Predictions of a model fitted to DFT

Pd(110)/monolayer antimonene junction by ML-r2SCAN+rVV10 -> rigid work of separation 3.13 J/m2